Neural-network predictions for materials that may not exist:

With ML-DD-RSH-CAM, we obtain for a F vacancy defect in BaAs$_2$F$_{12}$ [P$\bar{1}$] (remark: further charges may be stable) a charge-state transition level (0/-1) referenced to the VBM of 8.82 eV.